Estimates for ideal, clean interfaces

Crystal, Method, Remark, Result
Fm-3m VN(100) on Im-3m Na(110), surrogate r²SCAN+rVV10, -, ideal work of separation (W_sep) 0.73 J/m2
cubic Pd₃Sn(111)/hexagonal WC(10-11) stack, surrogate r²SCAN+rVV10, -, ideal work of separation (W_sep) 3.45 J/m2
tetragonal Ni₂B(110)/cubic Ir(111) stack, surrogate r²SCAN+rVV10, -, ideal work of separation (W_sep) 4.63 J/m2
Cmcm TiSi2(010) on Pm-3m HoTl(100), surrogate r²SCAN+rVV10, -, ideal work of separation (W_sep) 3.15 J/m2
Pm-3m HfIr3(100) on P21/m TaSe3(001), surrogate r²SCAN+rVV10, -, ideal work of separation (W_sep) 2.48 J/m2
tetragonal YSi₂(001)/rhombohedral CaCN₂(01-12) stack, surrogate r²SCAN+rVV10, this method failed a lab check: work of separation, ideal work of separation (W_sep) 0.62 J/m2
413 MAX phase AlTi₄N₃(0001)/hexagonal FeSn(10-10) stack, surrogate r²SCAN+rVV10, -, ideal work of separation (W_sep) 3.51 J/m2
Os(0001) on a RhSi(110) substrate, surrogate r²SCAN+rVV10, "this method has passed no lab check, and failed one on pairs that react", separation work 3.89 J/m2
face-centered cubic Pt(100)/cubic Rb₂Se(110) stack, surrogate r²SCAN+rVV10, this method failed a lab check: work of separation, ideal work of separation (W_sep) 1.39 J/m2
monoclinic HfS₃(001)/cubic NbRuSb(110) stack, surrogate r²SCAN+rVV10, -, ideal work of separation (W_sep) 1.4 J/m2
cubic NaBr(100)/4H-CdBr₂(0001) [4H polytype] stack, surrogate r²SCAN+rVV10, -, ideal work of separation (W_sep) 0.16 J/m2
monoclinic Pd₅B₂(100)/cubic LuRh₂(110) stack, surrogate r²SCAN+rVV10, -, ideal work of separation (W_sep) 3.81 J/m2
tetragonal CoSn₂(101)/cubic ScNiSb(110) stack, surrogate r²SCAN+rVV10, this method failed a lab check: work of separation, ideal work of separation (W_sep) 1.98 J/m2
hexagonal CrSi₂(10-10)/cubic NaBr(100) stack, surrogate r²SCAN+rVV10, -, ideal work of separation (W_sep) 0.72 J/m2
cubic TmMg(100)/tetragonal Nb₅Te₄(110) stack, surrogate r²SCAN+rVV10, -, ideal work of separation (W_sep) 1.88 J/m2
orthorhombic GeSe(001)/trigonal CaCd₂P₂(0001) stack, surrogate r²SCAN+rVV10, -, ideal work of separation (W_sep) 0.43 J/m2